These calculated values have been blurred a little, so none is exact

Within approximate HSE06, O-site C paired with Ga-site Fe in β-Ga2O3 in C2/m is found to have a (0/+1) charge transition level above the VBM of 2.15 eV. O-site Cl paired with Zr-site Ta in baddeleyite (ZrO2) was studied in approximate HSE06, where its (0/+1) charge transition level above the VBM equals 4.84 eV. Within approximate r2SCAN, Si diffusing interstitially in hexagonal La2O3 (+4 charge state) (remark: The lowest form's or the saddle's largest moves, in the smaller cell and then in HSE06, add up to over 0.8 Å, so HSE06's value is less sure) is found to have an Em in the (0 0 1) plane of 1.9 eV. C-site Cl paired with interstitial F in 4H-SiC was studied in approximate HSE06, where its binding energy (isolated defects minus complex) for Cl_{C} (q = +3) + F_{i} (q = -1) ⇌ (Cl_{C}-F_{i}) (q = +2) equals 2.36 eV. Within approximate r2SCAN, La diffusing interstitially in zinc-blende GaSb (+3 charge state) is found to have an energy barrier for three-dimensional migration of 1.8 eV. Within approximate HSE06, a substitutional Ga atom paired with interstitial Mn in c-Si is found to have a binding energy (isolated defects minus complex) for Fermi energy at the valence band edge of 0.9 eV. Within approximate r2SCAN, Mg diffusing interstitially in zinc-blende AlAs (+2 charge state) is found to have an energy barrier for three-dimensional migration of 0.89 eV. Within approximate HSE06, O-site F paired with a missing La atom in rhombohedral LaAlO3 in R-3c is found to have a (0/+1) charge transition level above the VBM of 0.38 eV. Within approximate r2SCAN, Li diffusing interstitially in rutile TiO2 (+1 charge state) (remark: The lowest form's or the saddle's largest moves, in the smaller cell and then in HSE06, add up to over 0.8 Å, so HSE06's value is less sure) is found to have a migration barrier along [0 0 1] of 0.55 eV. As migration by the interstitial mechanism in InP in F-43m (zinc-blende, charge +1) was studied in approximate r2SCAN (remark: The lowest form's or the saddle's largest moves, in the smaller cell and then in HSE06, add up to over 0.8 Å, so HSE06's value is less sure), where its energy barrier for three-dimensional migration equals 0.69 eV. Vanadium diffusing interstitially in ordered crystalline InGaZnO4 (+4 charge state, unpaired electrons: 1) was studied in approximate r2SCAN (remark: In r2SCAN a form with the displaced host atom further from the guest, or the host further rearranged, lies up to 0.4 eV below the lowest compact form), where its migration barrier along [0 1 0] equals 1.34 eV. Hf-site Ca paired with O-site N in monoclinic HfO2 was studied in approximate HSE06 (remark: the host may rearrange around Ca_Hf(0); the host may rearrange around N_O(+3)), where its binding energy (isolated defects minus complex) for Ca_{Hf} (q = 0) + N_{O} (q = +3) ⇌ (Ca_{Hf}-N_{O}) (q = +3) equals 2.69 eV.